Learned estimates of DFT results for materials that may not exist.

Calculations on Ni15GaSn4 (No. 123) with ML-DFT (r2SCAN) yield a resistivity times mean free path along best axis of 25.7 ×10⁻¹⁶ Ω m².
With ML-r2SCAN+rVV10, we obtain for SrBiPdPt (No. 162) a resistivity times mean free path along best axis of 11.7 ×10⁻¹⁶ Ω m².
With ML-DFT (r2SCAN), we obtain for Ca3RhPd (P2/m) a resistivity times mean free path along best axis of 19.6 ×10⁻¹⁶ Ω m².
With ML-DFT (r2SCAN), we obtain for Tl3Cu8Te2S4 (No. 12) a resistivity times mean free path along best axis of 25.2 ×10⁻¹⁶ Ω m².
Calculations on SrCu4Zn4 (No. 87) with ML-DFT (r2SCAN) yield a resistivity times mean free path along best axis of 10.1 ×10⁻¹⁶ Ω m².
Calculations on La6Sc5Al3Zn10 (No. 71) with ML-DFT (r2SCAN) yield a resistivity times mean free path along best axis of 23.8 ×10⁻¹⁶ Ω m².
With ML-DFT (r2SCAN), we obtain for Y2Sc4ZnGa9Ge2 (No. 38) a resistivity times mean free path along best axis of 17.5 ×10⁻¹⁶ Ω m².
With ML-DFT (r2SCAN), we obtain for Ba2Ta2Ti9Ga3 (No. 156) a resistivity times mean free path along best axis of 20.5 ×10⁻¹⁶ Ω m².
With ML-DFT (r2SCAN), we obtain for La4InCu6Rh5 (No. 2) a resistivity times mean free path along best axis of 21.3 ×10⁻¹⁶ Ω m².
Calculations on Zr2Rh3Pt4 (C2/m) with ML-DFT (r2SCAN) yield a resistivity times mean free path along best axis of 12.5 ×10⁻¹⁶ Ω m².
Calculations on Sr2InSnN (No. 11) with ML-r2SCAN+rVV10 yield a resistivity times mean free path along best axis of 271 ×10⁻¹⁶ Ω m².
Calculations on Y2Mg15In2 (No. 166) with ML-DFT (r2SCAN) yield a resistivity times mean free path along best axis of 23.3 ×10⁻¹⁶ Ω m².
With ML-r2SCAN+rVV10, we obtain for La2AuPtSb2 (No. 156) a resistivity times mean free path along best axis of 30.6 ×10⁻¹⁶ Ω m².
With ML-DFT (r2SCAN), we obtain for Sc4Sm8GaGe3 (No. 166) a resistivity times mean free path along best axis of 31.4 ×10⁻¹⁶ Ω m².
Calculations on MgRh2Ga4 (No. 136) with ML-DFT (r2SCAN) yield a resistivity times mean free path along best axis of 14.2 ×10⁻¹⁶ Ω m².
With ML-DFT (r2SCAN), we obtain for Rh4ZrGa (No. 65) a resistivity times mean free path along best axis of 10.7 ×10⁻¹⁶ Ω m².
With ML-DFT (r2SCAN), we obtain for V2Co2Ge (C2/c) a resistivity times mean free path along best axis of 17.2 ×10⁻¹⁶ Ω m².
With ML-DFT (r2SCAN), we obtain for PdAu2In2 (No. 15) a resistivity times mean free path along best axis of 12.0 ×10⁻¹⁶ Ω m².
With ML-DFT (r2SCAN), we obtain for Y2Ni4RhGa3 (No. 115) a resistivity times mean free path along best axis of 11.2 ×10⁻¹⁶ Ω m².
Calculations on La4Ge3Au2 (No. 164) with ML-DFT (r2SCAN) yield a resistivity times mean free path along best axis of 41.4 ×10⁻¹⁶ Ω m².
Calculations on YLu5Sc6S12 (No. 123) with ML-DFT (r2SCAN) yield a resistivity times mean free path along best axis of 10.8 ×10⁻¹⁶ Ω m².
With ML-DFT (r2SCAN), we obtain for CaSi8Zn4 (No. 139) a resistivity times mean free path along best axis of 21.3 ×10⁻¹⁶ Ω m².
With ML-DFT (r2SCAN), we obtain for YPtSn (No. 189) a resistivity times mean free path along best axis of 16.8 ×10⁻¹⁶ Ω m².
With ML-DFT (r2SCAN), we obtain for Pt2Ag3Ni2 (No. 12) a resistivity times mean free path along best axis of 10.9 ×10⁻¹⁶ Ω m².
Calculations on Ir6Sb2Si (P-62m) with ML-DFT (r2SCAN) yield a resistivity times mean free path along best axis of 17.9 ×10⁻¹⁶ Ω m².
Calculations on Ti4MoSi4 (No. 92) with ML-DFT (r2SCAN) yield a resistivity times mean free path along best axis of 24.6 ×10⁻¹⁶ Ω m².
With ML-DFT (r2SCAN), we obtain for Ca2NiRhSn2 (No. 26) a resistivity times mean free path along best axis of 14.6 ×10⁻¹⁶ Ω m².
With ML-DFT (r2SCAN), we obtain for Ba5Au2In (No. 140) a resistivity times mean free path along best axis of 38.0 ×10⁻¹⁶ Ω m².
With ML-DFT (r2SCAN), we obtain for Cu2GaGe (No. 63) a resistivity times mean free path along best axis of 9.0 ×10⁻¹⁶ Ω m².
Calculations on CaTi2Br9 (No. 123) with ML-DFT (r2SCAN) yield a resistivity times mean free path along best axis of 99 ×10⁻¹⁶ Ω m².
Calculations on Hf3Zr9Cd4Ni36Pd12 (P-62m) with ML-DFT (r2SCAN) yield a resistivity times mean free path along best axis of 18.2 ×10⁻¹⁶ Ω m².
With ML-DFT (r2SCAN), we obtain for Gd2AuAl (Amm2) a resistivity times mean free path along best axis of 13.6 ×10⁻¹⁶ Ω m².